Surrogate-model predictions

The Cu_Hf-N_O complex in monoclinic HfO2 was studied in ML-predicted HSE06, where its neutral complex dissociation energy equals 3.43 eV.
The first-neighbour pair formed by a single Be atom replacing Al and the Al vacancy in theta-Al2O3 was studied in surrogate HSE06, where its binding energy with pair and constituents neutral equals 0.63 eV.